Estimates for ideal, clean interfaces

compound & theory & remark & result \\
\hline
Rh (111) on a PbWO$_{4}$ (001) substrate & estimated r2SCAN+rVV10 & this method failed a lab check: a work of adhesion's change between two substrates & separation work 1 J/m^2 \\
P-6m2 WN (0001) on C222$_{1}$ Y$_{3}$TaO$_{7}$ (110) & estimated r2SCAN+rVV10 & this method failed a lab check: work of separation & ideal work of separation (W$_{sep}$) 2.6 J/m^2 \\
P6$_{3}$/mmc Tl (0001) on F-43m GaSb (110) & estimated r2SCAN+rVV10 & this method failed a lab check: work of separation & ideal work of separation (W$_{sep}$) 0.6 J/m^2 \\
P-3m1 Pr2O2S(0001) on I-42d MgGeP2(100) & estimated r2SCAN+rVV10 & - & ideal work of separation (W$_{sep}$) 0.7 J/m^2 \\
Cmcm ScGe$_{2}$ (021) on Pnma SrZrO$_{3}$ (001) & estimated r2SCAN+rVV10 & this method failed a lab check: work of separation & ideal work of separation (W$_{sep}$) 1.1 J/m^2 \\
Im-3m Mo (100) on Pnma ZrPtGe (101) & estimated r2SCAN+rVV10 & - & ideal work of separation (W$_{sep}$) 4.2 J/m^2 \\
Fm-3m ThSe(100) on I41/amd Mg2NF(001) & estimated r2SCAN+rVV10 & this method failed a lab check: work of separation & ideal work of separation (W$_{sep}$) 1.5 J/m^2 \\
I4/mmm ZrH$_{2}$ (101) on Fd-3m MgAl$_{2}$O$_{4}$ (100) & estimated r2SCAN+rVV10 & this method failed a lab check: work of separation & ideal work of separation (W$_{sep}$) 1.6 J/m^2 \\
Pnma PdGe(111) on Fm-3m Rh(100) & estimated r2SCAN+rVV10 & - & ideal work of separation (W$_{sep}$) 4.1 J/m^2 \\
Im-3m W (110) on C2/c GdNbO$_{4}$ (010) & estimated r2SCAN+rVV10 & this method failed a lab check: work of separation & ideal work of separation (W$_{sep}$) 1.6 J/m^2 \\
Fm-3m ErAs (100) on Fd-3m Fe$_{3}$O$_{4}$ (110) & estimated r2SCAN+rVV10 & - & ideal work of separation (W$_{sep}$) 2 J/m^2 \\
Cmcm SrSn (010) on Im-3m Fe (110) & estimated r2SCAN+rVV10 & - & ideal work of separation (W$_{sep}$) 1.7 J/m^2 \\
Fm-3m Ni (111) on R-3m PtCoO$_{2}$ (0001) & estimated r2SCAN+rVV10 & - & ideal work of separation (W$_{sep}$) 5.6 J/m^2 \\
Amm2 KNbO$_{3}$ (010) on R-3c AlF$_{3}$ (10-14) & estimated r2SCAN+rVV10 & - & ideal work of separation (W$_{sep}$) 1.4 J/m^2 \\
P4/mmm K₂PtCl₄ (001) on Pnna GeAsSe (001) & estimated r2SCAN+rVV10 & - & ideal work of separation (W$_{sep}$) 0.2 J/m^2 \\
F-43m InSb (110) on Immm CsS (101) & estimated r2SCAN+rVV10 & - & ideal work of separation (W$_{sep}$) 0.3 J/m^2 \\
Fm-3m Pt (111) on Immm RbO (011) & estimated r2SCAN+rVV10 & this method failed a lab check: work of separation & ideal work of separation (W$_{sep}$) 0.8 J/m^2 \\
P63/mmc Ta3AlC2(0001) on Fm-3m RbBr(100) & estimated r2SCAN+rVV10 & this method failed a lab check: work of separation & ideal work of separation (W$_{sep}$) 0.6 J/m^2 \\
F-43m InP(100) on C2/c Li3TaO4(001) & estimated r2SCAN+rVV10 & - & ideal work of separation (W$_{sep}$) 0.9 J/m^2 \\
Fm-3m Cu (110) on Cmcm ScGe (010) & estimated r2SCAN+rVV10 & - & ideal work of separation (W$_{sep}$) 2.3 J/m^2 \\
Fm-3m Rh (100) on Pnma Sr$_{2}$Ge (010) & estimated r2SCAN+rVV10 & this method failed a lab check: work of separation & ideal work of separation (W$_{sep}$) 3 J/m^2 \\
P4$_{2}$/mnm NiF$_{2}$ (110) on Fd-3m Ge (100) & estimated r2SCAN+rVV10 & - & ideal work of separation (W$_{sep}$) 0.8 J/m^2 \\
P4/mmm MnPd (110) on Pnma BiF$_{3}$ (101) & estimated r2SCAN+rVV10 & this method failed a lab check: work of separation & ideal work of separation (W$_{sep}$) 1.2 J/m^2 \\
P6$_{3}$/mmc Hf (0001) on F-43m GaSb (111)A & estimated r2SCAN+rVV10 & this method failed a lab check: work of separation & ideal work of separation (W$_{sep}$) 2.5 J/m^2 \\
P4/mmm MnIr (112) on Ibam Ti$_{6}$Ge$_{5}$ (010) & estimated r2SCAN+rVV10 & - & ideal work of separation (W$_{sep}$) 4.2 J/m^2 \\
Pm-3m CoAl (100) on P6$_{3}$/mmc Nd (0001) & estimated r2SCAN+rVV10 & - & ideal work of separation (W$_{sep}$) 4.1 J/m^2 \\
Ag (001) on a PtCoO$_{2}$ (11−20) substrate & estimated r2SCAN+rVV10 & this method has passed no lab check, and failed one on pairs that react & separation work 1.8 J/m^2 \\
Pm-3m NdZn (100) on Pnna GeAsSe (001) & estimated r2SCAN+rVV10 & this method failed a lab check: work of separation & ideal work of separation (W$_{sep}$) 1.9 J/m^2 \\
F-43m AgI (110) on Pn-3m Ag$_{2}$O (110) & estimated r2SCAN+rVV10 & - & ideal work of separation (W$_{sep}$) 1 J/m^2 \\
Pnma Ni$_{2}$Si (101) on I4$_{1}$/amd NbBO$_{4}$ (110) & estimated r2SCAN+rVV10 & this method failed a lab check: work of separation & ideal work of separation (W$_{sep}$) 1.5 J/m^2 \\
P-3m1 Nd$_{2}$O$_{3}$ (0001) on P-3m1 Cs$_{2}$PtC$_{2}$ (10-10) & estimated r2SCAN+rVV10 & - & ideal work of separation (W$_{sep}$) 0.2 J/m^2 \\
Pm-3m VTc (110) on Pna2$_{1}$ ZnSiN$_{2}$ (010) & estimated r2SCAN+rVV10 & this method failed a lab check: work of separation & ideal work of separation (W$_{sep}$) 3 J/m^2 \\